{"compound": "HfCu5Zn6 intermetallic", "space_group": "Cmmm, #65", "method": "ML-DFT (r2SCAN)", "speed of longitudinal sound waves [km s⁻¹]": 4.5}
{"compound": "Y6TeO12", "space_group": "R-3", "method": "ML-DFT (r2SCAN)", "speed of longitudinal sound waves [km s⁻¹]": 6.8}